Crystal  Space group  Case  Functional  Remark  Result
a-Ga₀.₅₄Al₀.₂₈Mg₀.₁₈Ox  -  -  ML-r²SCAN  a learned potential made the glass  estimated gap with tail states 3.36 eV
Y4AlAg3S3O6  P-1  Ag vacancy  ML-r2SCAN+rVV10 with HSE06 band edges  further charges may be stable  transition level above valence band (0/-1) 0.22 eV